The following values are all machine-learning estimates of the named functional's results, rather than calculations or measurements. Some random noise has been added.

If you need the pair binding energy for the Au adatom as a nearest neighbour of the Ca_Te substitutional defect in 1L molybdenum ditelluride (remark: all defects neutral), estimated hybrid DFT (HSE06) gives 1.3 eV.
With estimated DFT (r2SCAN), the interfacial segregation energy for one Ag atom in an interstitial position where cadmium (hcp) meets silicon(110) (remark: an idealized interface) is about -2.1 eV.
Within estimated hybrid DFT (HSE06), the binding energy for neutral defects (energy released on pairing) for the W-F pair (W_i–F_Ge) in zinc-blende Si0.5Ge0.5 (F-43m, alloy in an ordered configuration) comes to 1.94 eV.
Applied to indium(101) bonded to hafnium silicate (101) with 2.3 atoms/nm² of O in between (remark: not checked against measurements), estimated DFT (r2SCAN) gives the relaxed separation work (lower of the values for leaving the impurity on the film or on the substrate) as 1.4 J/m^2.
Turning to Niᵢ-Ti_B in zinc blende BN, the estimated hybrid DFT (HSE06) E_bind (positive if bound) for neutral defects amounts to 1.3 eV.
Going by estimated hybrid DFT (HSE06), the pair binding energy (neutral defects, energy released on pairing) for a nearest-neighbor Zn_Si–Auᵢ pair in zincblende Si₀.₅Ge₀.₅ (an ordered alloy) should be 1.5 eV.
In estimated hybrid DFT (HSE06), the stepwise interstitial binding energy associated with Cu at an interstitial site attached to a single CV defect in diamond cubic elemental silicon (remark: all defects neutral) is 4.19 eV.
When Zn at a site normally held by Si at the junction of rhodium (fcc) and SiGe(001) (remark: an idealized interface) is treated with estimated DFT (r2SCAN), the minimum segregation energy (interface minus semiconductor interior, at the most favourable site) is about -1.1 eV.
Next is a complex of an interstitial C atom and a H-for-S substitution in 2H-WS₂ (P6₃/mmc), where estimated hybrid DFT (HSE06) puts the E_bind for neutral pair from neutral constituents (isolated defects minus complex) at 3.3 eV.
The estimated hybrid DFT (HSE06) number for the binding energy (positive if they attract) (between neutral defects) of a Ca–Hf defect pair (Ca<sub>Ge</sub>–Hf<sub>Ge</sub>) in zinc-blende SiGe (F-43m, alloy with ordered site occupancy) is 1.0 eV.
Method: estimated hybrid DFT (HSE06); property: binding energy (positive if they attract) (between neutral defects); structure: Cu at an interstitial site paired with a substitutional Al impurity at the Si site in zinc-blende Si0.5Ge0.5 (ordered alloy); value: 1.4 eV.
The estimated DFT (r2SCAN) functional places the segregation energy (final minus initial energy as the dopant leaves the semiconductor interior for the best interface site) for N at a site normally held by Si sitting between the niobium film and the silicon(001) surface (remark: an idealized interface) at about -2.3 eV.
Here the segregation energy (minimum dopant energy over interface sites minus its energy within the semiconductor) for one W atom in an interstitial position placed at the YPd3-on-silicon(001) interface (remark: an idealized interface) is given by estimated DFT (r2SCAN) as -2.9 eV.
